Calculated results with some random noise added

cubic scandium oxide, Mg_Sc-Al_Sc pair
functional: approximate HSE
remark: the host may rearrange around Al_Sc–Mg_Sc(+2); the host may rearrange around Mg_Sc(+1)
E_bind (Al_Sc• + Mg_Sc• -> (Al_Sc-Mg_Sc)••, positive means attraction): 0.27 eV

4H-silicon carbide, V_Si
functional: approximate HSE
remark: v_Si can rearrange into a lower defect
trap level Et − Ev (-1/-2): 2.3 eV

silicon, N_Si
functional: approximate HSE
trap level Et − Ev (+1/0): 0.44 eV

molybdenite (molybdenum disulfide) [P6₃/mmc, No. 194], Hᵢ-P_S pair
functional: approximate HSE
E_bind (EF at the VBM, positive means attraction): 1.46 eV

cadmium telluride, P_Te-As_Te pair
functional: approximate HSE
E_bind (EF at the CBM, positive means attraction): 0.13 eV

gallium nitride, Zn_Ga-C_Ga pair
functional: approximate HSE
trap level Et − Ev (+1/0): 1.09 eV

germanium, V_Ge-mediated Te_Ge diffusion, charge state -2
functional: approximate r²SCAN
energy barrier for three-dimensional migration: 1.62 eV

AlN [P63mc], Ga migration by the interstitial mechanism, wurtzite, charge +1
functional: approximate HSE
migration energy for two-dimensional diffusion in the (0 0 1) plane: 0.03 eV

quartz (silica) [P3₂21, No. 154], Hᵢ-B_Si pair
functional: approximate HSE
remark: B_Si–H_i(-2) is lower with its parts further apart; the host may rearrange around B_Si–H_i(-2)
trap level Et − Ev (0/-2): 7.01 eV

zinc-blende GaP [F-43m], Mg on Ga's site next to Te on P's site
functional: approximate HSE
E_bind (EF at the CBM, positive means attraction): 0.37 eV

magnesium oxide, interstitial F diffusion, charge state -1
functional: approximate r²SCAN
energy barrier for three-dimensional migration: 0.94 eV

aluminum arsenide, Hᵢ-V_As pair
functional: approximate HSE
trap level Et − Ev (+2/0): 0.68 eV

2H-WSe2 [P63/mmc], Mo on W's site next to P on Se's site
functional: approximate HSE
E_bind (EF at midgap, positive means attraction): -0.16 eV

monoclinic hafnium oxide, Si_Hf-Mg_Hf pair
functional: approximate HSE
remark: some electrons of Mg_Hf–Si_Hf(-3) may be the host's own
trap level Et − Ev (-2/-3): 4.23 eV

wurtzite ZnO [P63mc], Si on Zn's site next to interstitial H
functional: approximate HSE
trap level Et − Ev (+3/+1): 2.3 eV

bulk 2H-tungsten disulfide [P6₃/mmc, No. 194], interstitial Cl diffusion, charge state -1
functional: approximate HSE
remark: r2SCAN's barrier changed by -0.32 eV from the smaller supercell to the larger, so it may not be converged in the cell's size
migration energy for two-dimensional diffusion in the (0 0 1) plane: 1.76 eV

monoclinic zirconia [P2₁/c, No. 14], Oᵢ-Hf_Zr pair
functional: approximate HSE
trap level Et − Ev (+2/0): 1.39 eV

zinc-blende ZnS [F-43m, No. 216], interstitial F diffusion, charge state -1
functional: approximate r²SCAN
energy barrier for three-dimensional migration: 1.58 eV

SiGe [F-43m], W migration by the interstitial mechanism, ordered zinc-blende, charge 0
functional: approximate r²SCAN
remark: At the highest saddle the closed shell isn't the lowest electronic state; If the spin changes on the way, to 2 unpaired electrons, the barrier in r2SCAN could be as low as 2.16 eV; If the spin changes on the way, to 2 unpaired electrons, the barrier in HSE06 could be as low as 2.18 eV; If the spin changes on the way, to 4 unpaired electrons, the barrier in r2SCAN in the smaller cell could be as low as 2.20 eV
energy barrier for three-dimensional migration: 2.8 eV

cubic diamond (carbon), P_C-O_C pair
functional: approximate HSE
trap level Et − Ev (+2/+1): 0.86 eV

cubic Y2O3 [Ia-3], N on O's site next to a vacancy of O
functional: approximate HSE
trap depth Ec − Et (0/-1): 1.46 eV

HZO [Pc, No. 7], Ga_Hf-F_O pair, long-range-ordered alloy
functional: approximate HSE
trap level Et − Ev (+1/0): 0.47 eV

β-gallium oxide [C2/m, No. 12], Sn_Ga-Li_Ga pair
functional: approximate HSE
trap level Et − Ev (+2/+1): 0.56 eV

bixbyite In2O3 [Ia-3], Hf on In's site next to Zr on In's site
functional: approximate HSE
E_bind (neutral defects, positive means attraction): -0.01 eV

θ-alumina [C2/m, No. 12], Hf_Al-Hf_Al pair
functional: approximate HSE
remark: the host may rearrange around Hf_Al–Hf_Al(-1)
E_bind (Hf_Al′ + Hf_Al× -> (Hf_Al-Hf_Al)′, positive means attraction): 0.88 eV

zinc selenide, Cl_Se-Al_Zn pair
functional: approximate HSE
remark: the host may rearrange around Al_Zn–Cl_Se(0)
E_bind (Al_Zn• + Cl_Se• + 2 e⁻ -> (Al_Zn-Cl_Se)×, positive means attraction): 0.06 eV

YOF [R-3m], Zn migration by the interstitial mechanism, rhombohedral, charge 0
functional: approximate r²SCAN
migration energy for two-dimensional diffusion in the (0 0 1) plane: 1.47 eV

hexagonal lanthanum oxide [P-3m1, No. 164], N_O-F_O pair
functional: approximate HSE
trap level Et − Ev (0/-2): 4.89 eV

tetragonal tin monoxide [P4/nmm, No. 129], interstitial C diffusion, charge state -2
functional: approximate HSE
remark: In r2SCAN a form with the displaced host atom further from the guest, or the host further rearranged, lies up to 0.8 eV below the lowest compact form
migration energy for two-dimensional diffusion in the (0 0 1) plane: 1.39 eV

tetragonal germanium dioxide, As_Ge-Al_Ge pair
functional: approximate HSE
E_bind (Al_Ge′ + As_Ge• -> (Al_Ge-As_Ge)×, positive means attraction): -0.2 eV

beta-silicon nitride, Ti_Si-Ge_Si pair
functional: approximate HSE
remark: Ge_Si–Ti_Si(-3) has rearranged away from the named sites; some electrons of Ge_Si–Ti_Si(-3) may be the host's own
trap level Et − Ev (-1/-3): 4.9 eV

gallium arsenide, V_Ga-Zn_Ga pair
functional: approximate HSE
remark: Zn_Ga–v_Ga can rearrange into a lower defect; v_Ga can rearrange into a lower defect
E_bind (Zn_Ga′ + V_Ga′ -> (Zn_Ga-V_Ga)′′, positive means attraction): 0.37 eV